Estimates for ideal, clean interfaces

Formula & Method & Interface separation energy [J/m^2] \\
\hline
Gd$_2$BiO$_2$(001)/PdCoO$_2$(0001) & ML-predicted r2SCAN+rVV10 & 5.49 \\